1. β-In0.25Ga1.75O3/β-Al0.5In0.5GaO3 on β-Ga2O3(−201): an ML model of a dielectric-dependent hybrid+SOC (remark: this method failed a lab check) conduction band offset of the second layer with respect to the first layer 0.14 eV
2. KTaO3/LaScO3 on SrTiO3(001): an ML model of a dielectric-dependent hybrid+SOC (remark: this method failed a lab check) conduction band offset of the second layer with respect to the first layer 2.69 eV